Within ML-r2SCAN, N in Ti at 600 K is found to have a free energy change per solute atom on segregation from the bulk to grain boundaries of -0.06 eV.

Within ML-r2SCAN+D4, palladium(II) bromide (PdBr2) [#15] is found to have a shear modulus G of 6.6 GPa.

Within ML-r2SCAN, GaZn3Tb4 [#47] is found to have a bulk modulus of 66 GPa.

a-P-Sb-Ba (26 at.% Sb and 14 at.% Ba, balance P) was studied in ML-r2SCAN with HSE06's shift (remark: a learned potential made the glass; this method failed a lab check), where its predicted Tauc gap energy E_T equals 1.18 eV.

F-terminated diamond (100) contacted by BeCu was studied in ML-r2SCAN with HSE06 band edges (remark: this method failed a lab check), where its Schottky barrier Φ_n equals 1.25 eV.

Pb2ZrTiO6 (110) [I4mm] [perovskite (100)] covered by AlInN2 (100) [Pmc21] [wurtzite (11-20)] was studied in ML-r2SCAN+rVV10 with HSE06 band edges, where its valence band lineup (AlInN2 measured from Pb2ZrTiO6) equals 0.73 eV.

La5AsTe4 [#139] was studied in ML-r2SCAN+rVV10, where its bulk modulus equals 62 GPa.

Within ML-HSE06, silver incorporated on the indium sublattice in In3Sr3SbGe2O14 [#150] (remark: further charges may be stable) is found to have a transition level ε(1+/0) measured from the VBM of 0.72 eV.